| Crystal | Symmetry | Method | K0 [GPa] |
|---|---|---|---|
| CsYCu2OI4 | C2/m | ML-DFT (r2SCAN) | 14.4 |
| Nb₆AlSb | Pm3̄, no. 200 | ML-DFT (r2SCAN) | 172 |
| Na₃Ni₆W₅O₂₄ | Pmma, no. 51 | ML-r2SCAN+U | 123 |
| Cu₈Ag₄Ge₇O₂₄ | P2/m, no. 10 | ML-r2SCAN+U | 73 |
| Y₅ScAg₄ | P4/mmm, no. 123 | ML-DFT (r2SCAN) | 63 |
| Zr₂RhRu | Fm3̄m, no. 225 | ML-DFT (r2SCAN) | 184 |
| C₁₆H₁₀CuN₁₂ | P1̄, no. 2 | ML-r2SCAN+rVV10 | 16.1 |
| ZrMnCu₂Au₃ | P4̄3m, no. 215 | ML-DFT (r2SCAN) | 141 |